Approximate values from a learned model for materials that may not exist (not first-principles results)

We ran ML-r2SCAN+U on Na₆BaCaFe₄P₆O₂₄ (R-3) (remark: without LO-TO splitting) and found that its highest zone-center phonon frequency is 1145 cm⁻¹.
When La3InSiTe7 (P63) is calculated with ML-DFT (r2SCAN) (remark: without LO-TO splitting), the highest zone-center phonon frequency is 351 cm⁻¹.